Learned estimates of DFT results for known or invented materials (not simulated directly):

- B₂Na₄O₅ (space group C2/c): ML-r2SCAN electronic part of the relative permittivity (εel) 2.3
- (001)-oriented NbNi₂ surface (space group Pnma): ML-r2SCAN work function Φ 4.7 eV
- Pt6Cu5Si (space group Cmmm): ML-r2SCAN predicted energy band gap 0.0 eV
- Ni₂B contact to diamond(100): ML-r2SCAN with HSE06 band edges (remark: this method failed a lab check) Schottky barrier height for electrons 4.5 eV
- As₄Ga₂GeZn (space group I-42m), temperature: 300: ML-r2SCAN+rVV10 isotope-pure κph at room temperature, averaged over directions (BTE, r2SCAN) 27 W m-1 K-1
- Ni₂PtY₃ (space group P4/mmm): ML-r2SCAN shear modulus G 38 GPa
- GaTe₂Zn (space group P4/mmm): ML-r2SCAN ΔEf -0.2 eV atom⁻¹
- Bi2PoO4S (space group P21/c): ML-r2SCAN+rVV10 bulk modulus B 62 GPa